Surrogate-model predictions for possibly hypothetical materials (not first-principles results)

niobium(IV) oxide (P2_1/c, #14), (010) surface plane; ML-r²SCAN; surface energy σ 1.29 J/m^2
Ca2UMoO6 (P21), (10-1) surface; ML-r2SCAN+U; surface energy σ 1.27 J/m^2
MgCa3Po8F40 (Cm, #8), (201) surface plane; ML-r²SCAN; surface energy σ 0.32 J/m^2
Sn2Zr2Be3CaO12 (P1, #1), (1-10) surface plane; ML-r²SCAN; surface energy σ 1.45 J/m^2
Y4Ni4IrZn (Cmmm), (131) surface; ML-r²SCAN; surface energy σ 1.41 J/m^2
FeSr2SbO6 (I4/m, #87), (100) surface plane; ML-r2SCAN+U; surface energy σ 1.34 J/m^2
Sc2Rb10Te5S3 (I4/m, #87), (001) surface plane; ML-r2SCAN+rVV10; surface energy σ 0.31 J/m^2
Ru3Te5 (Cmc2_1, #36), (010) surface plane; ML-r²SCAN; surface energy σ 0.72 J/m^2
TiPtSe (R3, #146), (10-14) surface plane; ML-rev-vdW-DF2; surface energy σ 0.98 J/m^2
CuInSb (R3m, #160), (01-12) surface plane; ML-r²SCAN; surface energy σ 0.42 J/m^2
Au5Mg3 (Cmmm, #65), (201) surface plane; ML-r²SCAN; surface energy σ 0.94 J/m^2
RuPt2Ti (I4/mmm, #139), (112) surface plane; ML-r²SCAN; surface energy σ 2.19 J/m^2